Output of a DFT surrogate for possibly hypothetical materials.

amorphous Ta0.37P0.32Si0.31Ox
functional: ML-r²SCAN+rVV10
remark: a learned potential made the glass
Young's modulus: 68 GPa

amorphous Ag30Te48Se22
functional: ML-r²SCAN+rVV10
remark: a learned potential made the glass
Young's modulus: 31.2 GPa

amorphous In0.44Ga0.3Si0.26Ox
functional: ML-r²SCAN+rVV10
remark: a learned potential made the glass
Young's modulus: 95 GPa

amorphous Si47B25La21Al7 oxynitride with 37% N
functional: ML-r²SCAN+rVV10
remark: a learned potential made the glass
Young's modulus: 94 GPa